Estimated by a model fitted to DFT

We ran estimated r²SCAN+rVV10 on cubic ScSb (100) covered by hexagonal WB<sub>2</sub> (10-12) and found that its work of separation is 2.1 J/m². When monoclinic Ba<sub>3</sub>P<sub>14</sub> (010) covered by tetragonal Mn<sub>2</sub>Au (001) is calculated with estimated r²SCAN+rVV10 (remark: this method failed a lab check: work of separation), the work of separation is 2.1 J/m². When cubic Li<sub>2</sub>Se (111) covered by hexagonal Ru (0001) is calculated with estimated r²SCAN+rVV10 (remark: this method failed a lab check: work of separation), the work of separation is 1.1 J/m². We ran estimated r²SCAN+rVV10 on Cmce P(010) on F-43m ZnS(100) and found that its work of separation is 0.4 J/m².